These calculated values have been blurred a little, so none is exact.

The approximate r²SCAN number for the lowest energy found at a separation of 5.45 Å relative to the nearest-neighbor pair (charge state -2) of B on Si's site next to In on Si's site in diamond cubic Si (Fd-3m) is 0.01 eV.
As for Be on Ga's site next to Mg on Ga's site in zinc-blende GaAs (F-43m), the lowest energy found at a separation of 5.67 Å relative to the nearest-neighbor pair (charge state -2) with approximate r²SCAN comes out at 0.17 eV.
The lowest energy found at a separation of 4.56 Å relative to the nearest-neighbor pair (charge state +3) obtained with approximate r²SCAN for a defect pair of an O vacancy and F replacing O (VO–FO) in zincite (zinc monoxide) is about -0.25 eV.
Our approximate r²SCAN estimate of the lowest energy found at a separation of 2.52 Å relative to the nearest-neighbor pair (charge state +2) for a defect pair of a Si substitutional and a S substitutional (SiC–SC) in carbon (C) (No. 227) is -0.65 eV.
The lowest energy found at a separation of 2.95 Å relative to the nearest-neighbor pair (charge state +2) obtained with approximate r²SCAN for a defect pair of a Sn substitutional and a S substitutional (SnC–SC) in diamond (carbon) is -1.0 eV.
In approximate r²SCAN, the lowest energy found at a separation of 4.6 Å relative to the nearest-neighbor pair (charge state -3) associated with C on O's site next to Lu on Hf's site in monoclinic HfO2 (P21/c) is about -0.39 eV.
In the case of a defect pair of Cd replacing Ga and C replacing N (CdGa–CN) in wurtzite gallium mononitride, the lowest energy found at a separation of 3.74 Å relative to the nearest-neighbor pair (charge state -2) from approximate r²SCAN is -0.8 eV.
We consider a defect pair of F replacing O and C replacing O (FO–CO) in monoclinic hafnium(IV) oxide, for which the approximate r²SCAN lowest energy found at a separation of 3.56 Å relative to the nearest-neighbor pair (charge state -1) is about 0.4 eV.
Within approximate r²SCAN, the lowest energy found at a separation of 3.84 Å relative to the nearest-neighbor pair (charge state -3) for a defect pair of N replacing O and C replacing O (NO–CO) in ordered Hf0.5Zr0.5O2 (No. 7, an ordered alloy) (remark: a level of C_O–N_O may be missing) comes to about -0.16 eV.
